Surrogate-model predictions

hexagonal gallium(III) nitride, complex of a La atom occupying a Ga lattice site and a C atom occupying a N lattice site (LaGa–CN) by ML-estimated HSE06 -> binding energy (positive if they attract) (between neutral defects) 0.41 eV
diamond (carbon), complex of a C self-interstitial and substitutional Co (C_i–Co_C) by estimated HSE06 -> binding energy (positive if they attract) (Co_C(+1) + C_i(+1) → Co_C–C_i(+2)) 2.97 eV
monoclinic HfO2 (space group P21/c), N on O's site next to a vacancy of Hf by ML-HSE06 (remark: shallow levels aren't counted) -> transition level above valence band (+4/+3) 0.27 eV
bulk 2H-molybdenum(IV) sulfide, interstitial Cl (Cl_i) diffusion, charge state +1 by estimated HSE06 -> migration barrier 0.76 eV
4H-silicon carbide (space group P63mc), complex of a Li atom occupying a Si lattice site and a C-on-Si antisite (LiSi–CSi) by surrogate HSE06 -> binding energy (positive if they attract) (C_Si(0) + Li_Si(-2) → C_Si–Li_Si(-2)) 0.42 eV
β-Si3N4 (space group P63/m), La on Si's site next to Y on Si's site by ML-predicted HSE06 (remark: shallow levels aren't counted) -> transition level below conduction band (-1/-2) 3.74 eV
rutile germanium oxide, complex of a P atom occupying an O lattice site and a Cd atom occupying a Ge lattice site (PO–CdGe) by surrogate HSE06 -> binding energy (positive if they attract) (Cd_Ge(0) + P_O(+3) → Cd_Ge–P_O(+3)) 4.82 eV
alpha-aluminium oxide (space group R-3c), complex of a Hf atom occupying an Al lattice site and a Cd atom occupying an Al lattice site (HfAl–CdAl) by estimated HSE06 (remark: shallow levels aren't counted) -> transition level above valence band (0/-1) 7.22 eV
In2O3 (space group Ia-3), Ta migration by the interstitial mechanism, bixbyite, charge +1 by surrogate HSE06 -> migration barrier 1.83 eV
hexagonal boron nitride, complex of a Be atom occupying a B lattice site and a Ba atom occupying a B lattice site (BeB–BaB) by ML-predicted HSE06 (remark: shallow levels aren't counted) -> transition level above valence band (0/-1) 2.54 eV
zinc-blende Si0.5Ge0.5, complex of a Zn atom occupying a Si lattice site and a P atom occupying a Ge lattice site (ZnSi–PGe), ordered alloy by ML-predicted HSE06 (remark: shallow levels aren't counted) -> transition level above valence band (0/-1) 0.07 eV
diamond cubic silicon (space group Fd-3m), complex of substitutional Mg and substitutional Ge (MgSi–GeSi) by estimated HSE06 (remark: shallow levels aren't counted) -> transition level above valence band (0/-1) 0.5 eV
alpha-quartz silicon dioxide (space group P3221), complex of interstitial vanadium and an O vacancy by surrogate HSE06 -> binding energy (positive if they attract) (v_O(0) + vanadium_i(0) → v_O–vanadium_i(0)) 1.23 eV
InGaZnO4 (IGZO) (space group P2/m), complex of a Sc atom occupying a Ga lattice site and an As atom occupying a Zn lattice site (ScGa–AsZn), ordered alloy by ML-predicted HSE06 -> binding energy (positive if they attract) (As_Zn(+3) + Sc_Ga(0) → As_Zn–Sc_Ga(+3)) 0.09 eV
CuAu-I ordered InGaAs2 (space group P-4m2), Al on In's site next to a vacancy of Ga, an ordered alloy by ML-estimated HSE06 -> binding energy (positive if they attract) (Fermi level at the conduction band's bottom) -0.02 eV
monoclinic ZrO2 (space group P21/c), Se on O's site next to Si on O's site by ML-HSE06 -> binding energy (positive if they attract) (Se_O(+2) + Si_O(+6) → Se_O–Si_O(+8)) -0.76 eV